Rough figures, taken from calculations and perturbed at random.

In the case of diffusion of interstitial gold in Si2N2O (Cmc21, #36, orthorhombic, q = -1), the migration energy (Em) parallel to [0 0 1] from approximate hybrid DFT (HSE06) is about 0.44 eV.
Evaluating the association energy (positive if bound) for B_{Al}[0] + H_{i}[-] ⇌ (B_{Al}-H_{i})[-] for interstitial hydrogen adjacent to boron at the aluminum position in AlN with approximate DFT (r2SCAN) gives about 0.1 eV.
Approximate hybrid DFT (HSE06) predicts the change in ΔEv and ΔEc (GaAs − Ge) for substitutional Sn on the Ge site at the GaAs/Ge(110) interface (1.46×10¹⁴/cm²) to be 0.03 eV.
The approximate hybrid DFT (HSE06) prediction for the association energy (positive if bound) for Sb_{Ge}[+] + V_{Ge}[4-] ⇌ (Sb_{Ge}-V_{Ge})[3-] of the germanium vacancy adjacent to antimony at the germanium position in rutile GeO2 (P42/mnm, #136) (remark: v_Ge(-4) may not be converged; v_Ge can rearrange into a lower defect) is 1.48 eV.
Within the approximate hybrid DFT (HSE06) approximation, the metastable charge-state transition level (0/-) under the CBM for strontium at the hafnium position adjacent to tin at the hafnium position in monoclinic HfO2 (remark: the host may rearrange around Sn_Hf–Sr_Hf(0)) takes the value 4.6 eV.
In the case of diffusion of oxygen-site fluorine via oxygen vacancies in ZrSiO4 (I41/amd, #141, zircon-type, q = +3) (remark: The r2SCAN search in 324 sites also met a path whose top is at only about 2.3 eV), the energy of the highest saddle point for an impurity jump from approximate hybrid DFT (HSE06) is 3.10 eV.
Using approximate hybrid DFT (HSE06), we find that the charge-state transition level (2+/+) referenced to the VBM for scandium at the hafnium position adjacent to nitrogen at the oxygen position in ordered Hf0.5Zr0.5O2 (Pc, #7, ordered mixed crystal) is about 2.30 eV.
